Rough figures, taken from calculations and perturbed at random

We ran approximate HSE06 on a complex of lanthanum replacing a hafnium atom and tin at a hafnium site in monoclinic HfO2 (remark: the host may rearrange around La_Hf(+2)) and found that its fixed-charge binding energy (q = +2) is 1.15 eV.